Estimates, from a fitted model

For each compound: ML-estimated elastic constant C12 [GPa]; ML-estimated heat of formation [eV per atom]
MgLiBr₂Cl, 18.3 -1.94
HoNi₂B₂N, 154 -0.78